| compound | symmetry | case | method | remark | result |
|---|---|---|---|---|---|
| Ge1 K2 Sn1 Te4 | P2₁/c | temperature: 300 | ML-r2SCAN+rVV10 | - | isotope-pure κph at T = 300 K, averaged over directions (BTE, r2SCAN) 0.33 W/m-K |
| Fe2 Mo3 Pd1 S10 Ti1 | P-3m1 | - | ML-r2SCAN+rVV10 | - | modulus of rigidity (G) 36.5 GPa |
| In2Si3Sn9Ge4 | P2/m | (111) surface | ML-r2SCAN | - | E_vac − EF 4.46 eV |
| Mn2 Pd8 Sc1 | C2/m | - | ML-r2SCAN | - | modulus of rigidity (G) 53 GPa |
| GaN covered by a-GaTbO₃ | - | - | ML-r2SCAN with hybrid band edges | a learned potential made the glass; this method failed a lab check; 4f levels left out | CBO (barrier for electrons) 0.99 eV |
| Co1 Mg1 O6 V2 | C2/c | - | ML-r2SCAN+U | - | formation energy per atom -2.33 eV atom⁻¹ |
| amorphous Ga₃₆Sb₁₈In₄₆ | - | - | ML-r2SCAN with HSE06's shift | a learned potential made the glass; this method failed a lab check | estimated Tauc optical gap 0.51 eV |
| M-SbOF | - | - | ML-r2SCAN+rVV10 | - | modulus of rigidity (G) 17.5 GPa |